Estimates from a network trained on simulations for known or invented materials (not calculations).

a Hf(0001) coating on Mg-ended KMgF₃(001) was studied in ML-r²SCAN+rVV10 with HSE06 band edges, where its electron barrier equals 3.30 eV.

Within ML-r²SCAN+rVV10 with HSE06 band edges, an Al(111) coating on ZrSiO₄(100) is found to have an electron barrier of 1.45 eV.